Approximate values from a learned model for possibly hypothetical materials.

ML-r2SCAN+rVV10 predicts that GaRuMn3Sb5 in C2/m has an elastic constant C13 of 43 GPa.
ML-DFT-r2SCAN gives Y4GeB in P4/mcc an elastic constant C13 of 40 GPa.
ML-DFT-r2SCAN gives Ba2AlF7 in C2/c an elastic constant C13 of 38 GPa.
ML-DFT-r2SCAN predicts that Zn3Ca2Pd2 in Amm2 has an elastic constant C13 of 46 GPa.
ML-DFT-r2SCAN predicts that Ga8Ti4LaCa in Cmm2 has an elastic constant C13 of 49 GPa.
ML-DFT-r2SCAN gives IrPtAl4Si2 in P-6m2 an elastic constant C13 of 82 GPa.
ML-DFT-r2SCAN gives In3Ca2 in Fdd2 an elastic constant C13 of 24 GPa.
ML-DFT-r2SCAN predicts that RhPdCuTi4Zr7 in P-3 has an elastic constant C13 of 89 GPa.
ML-DFT-r2SCAN gives Ti4Si6CN in R3m an elastic constant C13 of 80 GPa.
ML-r2SCAN+rVV10 gives In2Na2GeO6 in Cc an elastic constant C13 of 42 GPa.
ML-DFT-r2SCAN gives Ga2SnNi2 in P-3m1 an elastic constant C13 of 82 GPa.
ML-DFT-r2SCAN gives In6LaSr5 in Pnma an elastic constant C13 of 19 GPa.
ML-DFT-r2SCAN predicts that Ga4Pd3RhSr2 in P-4m2 has an elastic constant C13 of 81 GPa.
ML-r2SCAN+rVV10 gives C2H6TaN9OS in P-1 an elastic constant C13 of 15 GPa.
ML-DFT-r2SCAN predicts that ThSn2O4 in P42/mbc has an elastic constant C13 of 39 GPa.
ML-r2SCAN+rVV10 predicts that Sn5S7 in P-3m1 has an elastic constant C13 of 20 GPa.
ML-DFT-r2SCAN predicts that SrPtSb in P63/mmc has an elastic constant C13 of 34 GPa.
ML-DFT-r2SCAN gives NbMg4Ca in Pmma an elastic constant C13 of 27 GPa.
ML-DFT-r2SCAN predicts that AuPtIr2Sc4 in R-3m has an elastic constant C13 of 116 GPa.
ML-DFT-r2SCAN gives CaS4O13 in C2/c an elastic constant C13 of 13 GPa.
ML-DFT-r2SCAN predicts that SnMnSm in P-62m has an elastic constant C13 of 47 GPa.
ML-DFT-r2SCAN predicts that Zr3RhRu2Al3 in P-62m has an elastic constant C13 of 147 GPa.
ML-DFT-r2SCAN gives Ba7Y6SF30 in R-3 an elastic constant C13 of 53 GPa.
ML-r2SCAN+rVV10 gives C5H5NaZnN3O2 in P2_1/c an elastic constant C13 of 15 GPa.
ML-DFT-r2SCAN predicts that Cu2Ag7 in P-62m has an elastic constant C13 of 79 GPa.
ML-DFT-r2SCAN gives IrNiSr2 in Amm2 an elastic constant C13 of 27 GPa.
ML-DFT-r2SCAN gives Al2MgGeN4 in I-42m an elastic constant C13 of 143 GPa.
ML-DFT-r2SCAN gives Ir8BiSn6InY4 in P-4m2 an elastic constant C13 of 124 GPa.
ML-DFT-r2SCAN predicts that In2Ag2La2Ba in R-3m has an elastic constant C13 of 22 GPa.
ML-DFT-r2SCAN gives Mg4Zn2Ba3 in C2/m an elastic constant C13 of 13 GPa.
ML-DFT-r2SCAN predicts that Ti2Zn2In14Ga6Ag3 in P2/m has an elastic constant C13 of 45 GPa.
ML-DFT-r2SCAN predicts that Sr7CaLa4Au8 in Cm has an elastic constant C13 of 27 GPa.